ML-DFT (r2SCAN) gives the AlSm3O6(0001) surface [R-3] (from the bulk band edges) (remark: 4f levels left out) an E_vac − E_VBM of 5.28 eV.
ML-DFT (r2SCAN) gives MoVKO6 [Cm] an ε∞ of 4.14.
ML-DFT (r2SCAN) gives a-Co60P35C5 (remark: a learned potential made the glass) a formation energy E_f of -0.20 eV/atom.
ML-r2SCAN+rVV10 predicts that an Ag(001) coating on Pd2Si(0001) (remark: this method failed a lab check) has a work of separation W_sep of 2.27 J/m2.
ML-r2SCAN+rVV10 gives bilayer HfTiTe4 (remark: this method failed a lab check) an ideal work of separation of 0.338 J/m2.
ML-r2SCAN+rVV10 gives a-As53Se10Te14Sb23 (remark: a learned potential made the glass) a Young's modulus of 25.9 GPa.
ML-hybrid DFT (HSE06) gives VBiBaO4 [I4mm] an ε∞ of 5.43.
ML-r2SCAN with HSE06 band edges gives a PtSn/ZnO(10-10) stack (remark: this method failed a lab check) an n-type barrier height of 0.07 eV.
ML-r2SCAN+rVV10 gives the PdIn2Cs2Te2Cl2(031) surface [Cmcm] a specific surface energy of 0.35 J/m2.
ML-r2SCAN+rVV10 with HSE06 band edges gives K2HgO2(110) (I4/mmm) on top of GeTe(11-20) (R3m), fit 2 a valence-band offset (K2HgO2 minus GeTe) of -2.39 eV.
ML-DFT (r2SCAN) predicts that CaAg on InP(110) has a specific interfacial energy of -1.07 J/m2.
ML-hybrid DFT (HSE06) gives the BaLiPO4(10-11) surface [P31c] (from the bulk band edges) an E_vac − E_VBM of 6.11 eV.
ML-DFT (r2SCAN) gives Ga4ZrSrBaGeN8 [Pm] a r2SCAN high-frequency relative permittivity of 5.79.
ML-r2SCAN, from the Fermi surface predicts that Co2Ru2Hf [I4/mmm] has a mean plasma frequency of 4.10 eV.
ML-r2SCAN+rVV10 with HSE06 band edges predicts that the Td-MoTe2–1L InSe interface (remark: this method failed a lab check) has an n-type barrier height of 0.73 eV.
ML-DFT (r2SCAN) gives amorphous SiO2/HfO2 with an oxide layer of 75% Ga and 25% Bi (remark: a learned potential made the glass; this method failed a lab check; the HfO2 is largely crystalline) a ΔVth of -0.164 V.
ML-r2SCAN+rVV10 gives the NiSi2(110)–1L WSSe (S side down) interface an unrelaxed W_sep of 0.36 J/m2.
ML-r2SCAN+rVV10 gives LaPb3(100) (Pm-3m) with a Pt3Si(10-1) (C2/m) overlayer (remark: this method failed a lab check) a work of separation W_sep of 2.59 J/m2.
ML-r2SCAN+rVV10 predicts that Cd7Te6S [Pbcm] has a bulk modulus K of 40.9 GPa.
ML-DFT (r2SCAN) gives Lu3Si5 on CdSe(10-10) a specific interfacial energy of -0.64 J/m2.
ML-hybrid DFT (HSE06) predicts that the Nb2CaO6(20-1) surface [C2/m] (from the bulk band edges) has an E_vac − E_VBM of 9.54 eV.
ML-DFT (r2SCAN) predicts that Ni4Sr6NaO15 [R32] has a predicted band gap of 0.49 eV.
an ML model of the study of adsorption in HSE06+D4 (starting from r2SCAN+rVV10's structures) predicts that the TmTe3As2ClO13(010) surface [P-1] has an oxygen adsorption energy E_ads at the HSE06-D4 level of 3.44 eV.
ML-DFT (r2SCAN) predicts that PdCoIn5 [P4/mmm] has a shear modulus G of 35.1 GPa.